# ML estimates for materials that may not exist (not calculations)

Q: What does ML-r²SCAN give for the W–Sr exchange defect in Sr₃WTe₅ in I4/mcm, #140 (charge: 0)?
A: The energy required to interchange two atoms on nearby lattice sites is 3.78 eV.

Q: What does ML-r²SCAN give for Hf and Ge on each other's sites in Hf2GeSiO8 in I-4m2 (charge: 0)?
A: The energy required to interchange two atoms on nearby lattice sites is 2.36 eV.

Q: What does ML-r²SCAN give for Ba and Ge on each other's sites in BaGe2P2 in P42mc (charge: 0)?
A: The energy required to interchange two atoms on nearby lattice sites is 4.10 eV.

Q: What does ML-r²SCAN give for the Al–Hf exchange defect in HfAl₂ in Im-3m, #229 (charge: 0)?
A: The energy required to interchange two atoms on nearby lattice sites is 2.37 eV.

Task: estimate the ML-r²SCAN result for Al and Cr on each other's sites in AlCr in Fd-3m (charge: 0).
Answer: energy required to interchange two atoms on nearby lattice sites 0.71 eV

Task: estimate the ML-r²SCAN result for the Cu–P exchange defect in BaCu₂P₂ in I4/mmm, #139 (charge: 0).
Answer: energy required to interchange two atoms on nearby lattice sites 1.86 eV

Task: estimate the ML-r²SCAN result for the Al–Ni exchange defect in Ca₆Ni₇Al₁₆ in Fm-3m, #225 (charge: 0).
Answer: energy required to interchange two atoms on nearby lattice sites 1.18 eV

Task: estimate the ML-r²SCAN result for the Zn–Ti exchange defect in MgZn₁₁Ti₂₄O₆₀ in Imm2, #44 (charge: 0).
Answer: energy required to interchange two atoms on nearby lattice sites 0.23 eV

Task: estimate the ML-r²SCAN result for the Ni–Si exchange defect in BaNiSi in Pnma, #62 (charge: 0).
Answer: energy required to interchange two atoms on nearby lattice sites 2.12 eV

Task: estimate the ML-r²SCAN result for the Pt–Ni exchange defect in HfMnNiPt₃Au₆ in P4/nmm, #129 (charge: 0).
Answer: energy required to interchange two atoms on nearby lattice sites 0.02 eV

Q: What does ML-r²SCAN give for the Fr–Te exchange defect in Fr₂Sc₇TiTe₃ in Imm2, #44 (charge: 0)?
A: The energy required to interchange two atoms on nearby lattice sites is 1.82 eV.

Q: What does ML-r²SCAN give for W and Nb on each other's sites in Nb5V5Re2Mo3W5 in P2/m (charge: 0)?
A: The energy required to interchange two atoms on nearby lattice sites is -0.23 eV.

Task: estimate the ML-r²SCAN result for the Bi–Co exchange defect in Co₂Bi in I4/mmm, #139 (charge: 0).
Answer: energy required to interchange two atoms on nearby lattice sites 2.17 eV

Q: What does ML-r²SCAN give for the Na–Sc exchange defect in Na₂ScO₄ in P-3, #147 (charge: 0)?
A: The energy required to interchange two atoms on nearby lattice sites is 1.14 eV.

Task: estimate the ML-r²SCAN result for the Mn–Pd exchange defect in MnPdO₄ in P2₁/c, #14 (charge: 0).
Answer: energy required to interchange two atoms on nearby lattice sites 0.02 eV

Q: What does ML-r²SCAN give for the Al–Mg exchange defect in Sc₄MgCu₂Al in R-3m, #166 (charge: 0)?
A: The energy required to interchange two atoms on nearby lattice sites is 0.06 eV.

Task: estimate the ML-r²SCAN result for Rh and Ca on each other's sites in CaRh3B2 in P6/mmm (charge: 0).
Answer: energy required to interchange two atoms on nearby lattice sites 4.53 eV

Task: estimate the ML-r²SCAN result for Nb and P on each other's sites in Nb2PC in P63/mmc (charge: 0).
Answer: energy required to interchange two atoms on nearby lattice sites 6.92 eV

Q: What does ML-r²SCAN give for the Pb–Te exchange defect in Pb₂InSbTe₄ in R-3m, #166 (charge: 0)?
A: The energy required to interchange two atoms on nearby lattice sites is 1.19 eV.

Task: estimate the ML-r²SCAN result for the As–La exchange defect in LaCoAsO₆ in C2, #5 (charge: 0).
Answer: energy required to interchange two atoms on nearby lattice sites 5.66 eV

Task: estimate the ML-r2SCAN+U result for the Ni–Si exchange defect in Ni₂SiS₄ in Pnma, #62 (charge: 0).
Answer: energy required to interchange two atoms on nearby lattice sites 2.31 eV

Q: What does ML-r²SCAN give for the Si–Sc exchange defect in Sc₅Si₃ in I4/mcm, #140 (charge: 0)?
A: The energy required to interchange two atoms on nearby lattice sites is 3.56 eV.

Q: What does ML-r²SCAN give for the F–O exchange defect in Zr₈OF₂ in C2/m, #12 (charge: 0)?
A: The energy required to interchange two atoms on nearby lattice sites is 0.99 eV.

Q: What does ML-r²SCAN give for Cu and Ni on each other's sites in Ni2Cu8Sn in C2/m (charge: 0)?
A: The energy required to interchange two atoms on nearby lattice sites is -0.11 eV.